Machine-learning estimates, not calculations

Task: estimate the surrogate HSE06 result for Ti on Sn's site next to a vacancy of O in rutile SnO2 (space group P42/mnm) (remark: shallow levels aren't counted).
Answer: transition level above valence band (+1/0) 2.71 eV

Q: What does ML-estimated HSE06 give for the I-Si pair (I_O–Si_Zr) in monoclinic zirconium oxide (remark: shallow levels aren't counted)?
A: The transition level above valence band (+3/+1) is 0.82 eV.

Task: estimate the ML-predicted HSE06 result for the Hf-Pt pair (Hf_Si–Pt_Si) in diamond cubic silicon (remark: shallow levels aren't counted).
Answer: transition level above valence band (0/-1) 0.9 eV

Task: estimate the estimated HSE06 result for the As-H pair (As_O–Hᵢ) in monoclinic hafnium dioxide (space group No. 14) (remark: shallow levels aren't counted).
Answer: transition level above valence band (0/-2) 4.45 eV

Task: estimate the ML-HSE06 result for P on Al's site next to interstitial Ni in α-Al2O3 (space group R-3c) (remark: shallow levels aren't counted).
Answer: transition level above valence band (+5/+4) 0.05 eV

Task: estimate the ML-predicted HSE06 result for the La-S pair (La_Si–S_N) in beta-silicon nitride (space group No. 176) (remark: shallow levels aren't counted).
Answer: transition level above valence band (+2/+1) 0.27 eV

Q: What does surrogate HSE06 give for the Nb-C pair (Nb_Si–Cᵢ) in sinoite (disilicon dinitride oxide) (remark: shallow levels aren't counted)?
A: The transition level above valence band (+1/0) is 2.88 eV.

Q: What does ML-HSE06 give for the Co-Ni pair (Coᵢ–Niᵢ) in 4H-silicon carbide (space group No. 186) (remark: shallow levels aren't counted)?
A: The transition level above valence band (+2/+1) is 0.59 eV.